Neural-network predictions:

Calculations on Na3Sr2TaS6 (C2/m) with ML-r2SCAN and HSE06 yield a static εr of 18.7.
Calculations on Ni3VO4(NbO4) (C2/m) with ML-r2SCAN+U and HSE06 yield a static εr of 10.5.
With ML-r2SCAN+U and HSE06, we obtain for Ni2Mn3O8 (C2/m) a static εr of 11.9.
Calculations on Ca2B3AsN2O6 (P212121) with ML-r2SCAN yield a static εr of 8.8.